Surrogate-model predictions

According to estimated HSE06, a Hf atom occupying a Ge lattice site adjacent to an In atom occupying a Ge lattice site in alpha-quartz germanium(IV) oxide [P3<sub>1</sub>21] has a binding energy (positive if they attract) (Hf_Ge(0) + In_Ge(+1) → Hf_Ge–In_Ge(+1)) of 0.42 eV.
At the ML-predicted HSE06 level, a Ca atom occupying an Al lattice site adjacent to a Hf atom occupying an Al lattice site in θ-aluminum(III) oxide [C2/m] (remark: shallow levels aren't counted) shows a transition level above valence band (+1/0) of 0.49 eV.
According to estimated HSE06, an Al atom occupying a Zr lattice site adjacent to a Ca atom occupying a Zr lattice site in hafnium zirconate (HfZrO<sub>4</sub>) [Pc] (long-range-ordered alloy) (remark: shallow levels aren't counted) has a transition level above valence band (0/-1) of 1.06 eV.
At the estimated HSE06 level, a C interstitial adjacent to Cl at an interstitial site in diamond (carbon) shows a binding energy (positive if they attract) (C_i(0) + Cl_i(+1) → C_i–Cl_i(+1)) of 3.74 eV.
According to surrogate r2SCAN, interstitial Mo diffusion in anatase titanium(IV) oxide (3+ charge state) has a migration barrier of 1.57 eV.
According to estimated HSE06, Be at an interstitial site adjacent to Ni at an interstitial site in elemental silicon (Si) has a binding energy (positive if they attract) (Be_i(0) + Ni_i(0) → Be_i–Ni_i(0)) of 0.41 eV.
At the estimated HSE06 level, Ag on B's site next to a vacancy of As in cubic BAs [F-43m] shows a binding energy (positive if they attract) (between neutral defects) of 3.6 eV.
At the ML-estimated HSE06 level, As on Zr's site next to Se on O's site in monoclinic ZrO2 [P21/c] shows a binding energy (positive if they attract) (As_Zr(-1) + Se_O(0) → As_Zr–Se_O(-1)) of 0.9 eV.
At the ML-estimated HSE06 level, a C atom occupying a N lattice site adjacent to a Sr atom occupying a B lattice site in c-boron nitride shows a binding energy (positive if they attract) (Fermi level at the conduction band's bottom) of -1.55 eV.
According to estimated HSE06, Hf on Ga's site next to Mo on Ga's site in β-Ga2O3 [C2/m] has a binding energy (positive if they attract) (Fermi level at the host's own trapped hole's level) of -1.81 eV.
At the ML-predicted HSE06 level, a Ca atom occupying a Zn lattice site adjacent to a Cl atom occupying a S lattice site in zinc blende ZnS [F-43m] shows a binding energy (positive if they attract) (Fermi level at mid-gap) of 0.23 eV.
According to estimated r2SCAN, interstitial Cu diffusion in gallium mononitride (GaN) (2+ charge state) has a migration barrier of 0.83 eV.
According to estimated HSE06, interstitial W diffusion in 3C-carborundum (2+ charge state) has a migration barrier of 2.36 eV.
According to ML-HSE06, a Ba atom occupying a Hf lattice site adjacent to Fe at an interstitial site in monoclinic hafnium(IV) oxide (remark: shallow levels aren't counted) has a transition level above valence band (+1/0) of 2.42 eV.
According to ML-predicted HSE06, an Al atom occupying a Zn lattice site adjacent to Fe at an interstitial site in zinc monoselenide (ZnSe) has a binding energy (positive if they attract) (Al_Zn(+1) + Fe_i(0) → Al_Zn–Fe_i(+1)) of 0.12 eV.
At the ML-estimated HSE06 level, a C atom occupying an O lattice site adjacent to an Y atom occupying a Zr lattice site in zircon-type ZrSiO<sub>4</sub> shows a binding energy (positive if they attract) (between neutral defects) of 3.08 eV.
According to surrogate HSE06, a P atom occupying an As lattice site adjacent to a W atom occupying an Al lattice site in aluminium arsenide (AlAs) has a binding energy (positive if they attract) (between neutral defects) of 0.34 eV.
At the ML-estimated r2SCAN level, interstitial Zr diffusion in bixbyite diindium trioxide (2+ charge state) shows a migration barrier of 1.85 eV.
At the ML-estimated HSE06 level, Be on La's site next to interstitial Be in hexagonal La2O3 [P-3m1] (remark: shallow levels aren't counted) shows a transition level above valence band (-1/-3) of 5.06 eV.
According to surrogate HSE06, an Al atom occupying a Cu lattice site adjacent to an Al atom occupying a Cu lattice site in cuprite red copper oxide has a binding energy (positive if they attract) (Fermi level at the conduction band's bottom) of 0.02 eV.
According to ML-estimated r2SCAN, interstitial Au diffusion in zircon-type hafnium(IV) silicate (2+ charge state) has a migration barrier of 0.54 eV.
According to ML-predicted r2SCAN, interstitial S diffusion in zinc telluride (ZnTe) (neutral charge state) has a migration barrier of 0.56 eV.
At the ML-estimated HSE06 level, Li on Al's site next to Sr on Al's site in wurtzite AlN [P63mc] shows a binding energy (positive if they attract) (Fermi level at mid-gap) of -0.72 eV.
At the ML-estimated HSE06 level, As on Ga's site next to In on Ga's site in zinc-blende GaAs [F-43m] shows a binding energy (positive if they attract) (between neutral defects) of 0.08 eV.